Machine-learning estimates, not calculations

We ran ML-predicted r2SCAN on the interstitial La atom, q = +3 in WS2 (space group P63/mmc) (bulk 2H) and found that its migration energy is 1.51 eV.
When the first-neighbour pair formed by B occupying one Si site and the S-on-Si substitution in diamond cubic Si is calculated with ML-estimated HSE06 (remark: shallow levels aren't counted), the (+1/0) level measured from the valence band maximum is 0.84 eV.
When the nearest-neighbour configuration of the Si-on-Ge substitution and a single B atom replacing Ge in rutile GeO2 (space group P42/mnm) is calculated with ML-estimated HSE06, the binding energy (positive if they attract) (B_Ge(0) + Si_Ge(0) → B_Ge–Si_Ge(0)) is 0.21 eV.
We ran estimated HSE06 on a complex of O substituting for Si and Sc on the Si site in 4H-SiC and found that its complex binding energy, O_Si(0) + Sc_Si(-1) → O_Si–Sc_Si(-1) is 0.92 eV.
When Ca on Be's site next to La on Be's site in wurtzite BeO (space group P63mc) is calculated with ML-predicted HSE06, the binding energy for E_F pinned at mid-gap is 0.28 eV.
When Hf on interstitial sites in charge state +4 in YOF (space group R-3m) (rhombohedral) is calculated with ML-predicted r2SCAN, the long-range migration barrier is 2.39 eV.
When Ca at a site normally held by Hf with P substituting for O as its nearest neighbour in monoclinic HfO2 (space group P21/c) is calculated with ML-estimated HSE06 (remark: shallow levels aren't counted), the position of the +5/+3 level above the VBM is 1.27 eV.
We ran ML-predicted HSE06 on In on Zn's site next to Nb on Zn's site in wurtzite ZnO (space group P63mc) and found that its charge-conserving binding energy for In_Zn(+1) + Nb_Zn(+1) → In_Zn–Nb_Zn(+2) is -0.4 eV.
We ran ML-estimated HSE06 on a complex of aluminum at a carbon site and an extra, interstitial sodium atom in cubic diamond (C) and found that its neutral complex dissociation energy is 5.73 eV.
We ran ML-estimated HSE06 on phosphorus at a germanium site paired with a lithium interstitial in diamond-cubic Ge (space group Fd-3m) (remark: shallow levels aren't counted) and found that its +2/0 thermodynamic level (from VBM) is 0.55 eV.
When Te on As's site next to interstitial Be in zinc-blende GaAs is calculated with ML-predicted HSE06, the binding energy in the neutral charge state is 0.27 eV.
We ran ML-predicted HSE06 on the Al_Ca-Cu_i pair in fluorite CaF2 and found that its pair binding energy at total charge 0 is 2.07 eV.
We ran surrogate r2SCAN on P atom at an interstitial site in charge state 0 in AlAs (zinc-blende) and found that its kinetic barrier to long-range diffusion is 0.96 eV.
We ran ML-HSE06 on C occupying one N site next to Si at a site normally held by N in wurtzite AlN (space group P63mc) and found that its binding energy (positive if they attract) (C_N(-1) + Si_N(0) → C_N–Si_N(-1)) is 0.51 eV.
When a nearest-neighbor pair of an Y atom occupying a Ga site and Mn on the Ga site in wurtzite GaN is calculated with estimated HSE06 (remark: shallow levels aren't counted), the thermodynamic charge transition level (+1/0) from the valence band is 0.88 eV.
We ran ML-predicted r2SCAN on migration of interstitial As in Sc2O3 (space group Ia-3) (bixbyite, charge +1) and found that its activation energy for migration is 1.32 eV.
We ran surrogate HSE06 on C interstitial with charge 0 in CdTe (space group F-43m) (zinc-blende) and found that its activation energy for migration is 0.89 eV.
When the first-neighbour pair formed by the Al-on-Sn substitution and Ca on the Sn sublattice in rutile SnO2 is calculated with ML-predicted HSE06 (remark: shallow levels aren't counted), the energy of the +1/0 transition above the valence band top is 0.39 eV.
When the 1NN complex of substitutional Ta on the Zr site with Cd at a site normally held by Zr in baddeleyite (ZrO2) is calculated with ML-predicted HSE06, the binding energy of the -1 complex is 0.55 eV.
When C migration by the interstitial mechanism in SnO (space group P4/nmm) (tetragonal, charge 0) is calculated with ML-predicted HSE06, the rate-limiting migration barrier is 1.4 eV.
We ran ML-HSE06 on a vacancy on the Si sublattice and Se on the O sublattice side by side in sinoite (Si2N2O) (remark: shallow levels aren't counted) and found that its thermodynamic +1/0 level above the valence band is 1.59 eV.
When interstitial H atoms with charge +1 in MoS2 (bulk 2H) is calculated with surrogate r2SCAN, the rate-limiting migration barrier is 0.53 eV.
We ran ML-predicted HSE06 on the first-neighbour pair formed by the F_i defect and B on the N sublattice in h-BN (space group P63/mmc) (remark: shallow levels aren't counted) and found that its +1/0 ionization level above the VBM is 1.51 eV.
When mobile interstitial Ag with charge 0 in hexagonal La2O3 is calculated with ML-predicted r2SCAN, the migration enthalpy is 0.74 eV.
We ran surrogate HSE06 on a nearest-neighbor pair of a Mn_Ga substitution and Cd substituting for Ga in beta-Ga2O3 (space group C2/m) (remark: shallow levels aren't counted) and found that its transition level above valence band (0/-1) is 2.12 eV.
When mobile interstitial Ru with charge 0 in zinc-blende ZnSe is calculated with ML-r2SCAN, the long-range migration barrier is 0.77 eV.
When Ag_Ga–V_Ga pair in charge state -1 in zinc-blende GaSb is calculated with ML-estimated r2SCAN, the hopping barrier for long-range diffusion is 1.66 eV.
We ran ML-HSE06 on a Co_i interstitial beside C in place of one Al atom in α-Al2O3 (space group R-3c) (remark: shallow levels aren't counted) and found that its position of the -2/-3 level above the VBM is 6.9 eV.
We ran surrogate HSE06 on the Na-on-In substitution and interstitial F on neighbouring sites in c-In2O3 and found that its defect-pair binding energy for Na_In(-1) + F_i(-1) → Na_In–F_i(-2) is 0.66 eV.
When P on Al's site next to interstitial Cu in rhombohedral LaAlO3 is calculated with surrogate HSE06, the pair binding energy at total charge +4 is -0.38 eV.
We ran ML-HSE06 on the first-neighbour pair formed by one Li atom in place of a host Zn atom and N at a site normally held by Te in sphalerite ZnTe and found that its E_B (neutral) is 0.05 eV.
When Ag on Hf's site next to interstitial Na in Hf0.5Zr0.5O2 in hafnia's polar orthorhombic form, with Hf and Zr in alternate (001) planes is calculated with ML-HSE06, the binding energy when E_F lies at mid-gap is 1.22 eV.